| compound | functional | remark | effective gate work function φm,eff [eV] |
|---|---|---|---|
| film of Pb3La on ZrO2 | ML-DFT-r2SCAN | a learned potential made the glass; this method failed a lab check | 3.6 |
| film of crystalline TaZrC2 on HfO2 | ML-DFT-r2SCAN | a learned potential made the glass; this method failed a lab check | 3.9 |
| film of BeRu on HfO2 | ML-DFT-r2SCAN | a learned potential made the glass; this method failed a lab check | 4.1 |
| film of ZrMn on SiO2 | ML-DFT-r2SCAN | a learned potential made the glass; this method failed a lab check | 3.6 |
| largely disordered CdSc on amorphous HfSiO4 | ML-DFT-r2SCAN | a learned potential made the glass; this method failed a lab check | 3.7 |
| film of Cu3Be on SiO2 | ML-DFT-r2SCAN | a learned potential made the glass; this method failed a lab check | 4.1 |
| film of Mo3Au on ZrO2 | ML-DFT-r2SCAN | a learned potential made the glass; this method failed a lab check | 4.2 |
| film of crystalline W3ZrC4 on Al2O3 | ML-DFT-r2SCAN | a learned potential made the glass; this method failed a lab check | 4.0 |